Estimates for ideal, clean interfaces

[ML-predicted r2SCAN+rVV10] cubic Li2Te(110) grown on cubic BN(110): ideal work of separation (W_sep) = 0.4 J/m^2